{"compound": "GaLi₃GeO₅", "space_group": "Pna2₁, no. 33", "method": "ML-DFT-r2SCAN", "largest thickness-shear coupling k² [%]": 9.2}